Calculated results with some random noise added

## hexagonal GaN, Mn on Ga's site next to interstitial Li
approximate HSE06 results
thermodynamic +1/0 level above the valence band: 0.98 eV

## HfZrO4 (Pc), Al on Zr's site next to Mg on Hf's site, an ordered alloy
approximate HSE06 results
remark: the host may rearrange around Al_Zr–Mg_Hf(-1); Al_Zr–Mg_Hf can rearrange into a lower defect
depth of the -1/-3 level below the CBM: 4.58 eV

## SiC, Ge_i with charge +4, 3C
approximate HSE06 results
migration barrier (in all three dimensions): 4.03 eV

## C (Fd-3m), boron on the carbon site beside an Al_C substitution
approximate HSE06 results
charge transition level (-1/-2) below the conduction band minimum: 1.43 eV

## monoclinic HfO2 (P21/c), complex of S substituting for O and Lu substituting for Hf at nearest-neighbour separation
approximate HSE06 results
remark: Lu_Hf–S_O(+7) may not be converged; S_O(+8) may not be converged; a level of Lu_Hf–S_O may be missing
charge-conserving binding energy for Lu_Hf(-1) + S_O(+8) → Lu_Hf–S_O(+7): 1.67 eV

## α-Al2O3, 1NN complex of Y on the Al sublattice with the C_O substitutional defect
approximate HSE06 results
remark: C_O–Y_Al(+4) may not be converged; the host may rearrange around C_O–Y_Al(+4); C_O(+4) may not be converged
association energy for C_O(+4) + Y_Al(0) → C_O–Y_Al(+4): 1.29 eV

## wurtzite AlN, Li on Al's site next to Zn on Al's site
approximate HSE06 results
energy lowering upon pairing, Li_Al(-2) + Zn_Al(-1) → Li_Al–Zn_Al(-3): -1.17 eV

## α-quartz SiO2, nearest-neighbour configuration of substitutional P on the Si site and substitutional Sn on the Si site
approximate HSE06 results
remark: the host may rearrange around P_Si–Sn_Si(-1)
0/-1 charge-state transition energy above the VBM: 5.07 eV

## rock-salt MgO, vacancy of Mg next to a vacancy of Mg
approximate HSE06 results
remark: v_Mg–v_Mg(0) can rearrange into a lower defect; the host may rearrange around v_Mg–v_Mg(0)
fixed-charge binding energy (q = 0): 1.52 eV

## La2O3 (P-3m1), Si(i) in charge state +4, hexagonal
approximate r2SCAN results
remark: The lowest form's or the saddle's largest moves, in the smaller cell and then in HSE06, add up to over 0.8 Å, so HSE06's value is less sure
diffusion barrier (within the (0 0 1) plane): 2.3 eV

## SiGe, ordered as zinc blende (the real alloy is random), missing Ge atom beside C at a Si site
approximate HSE06 results
remark: C_Si–v_Ge(-2) can rearrange into a lower defect; C_Si(0) can rearrange into a lower defect; v_Ge(-2) can rearrange into a lower defect
energy gain upon C_Si(0) + v_Ge(-2) → C_Si–v_Ge(-2): 0.33 eV

## In2O3 (Ia-3), F_int carrying total charge -1, bixbyite
approximate HSE06 results
migration barrier (in all three dimensions): 2.51 eV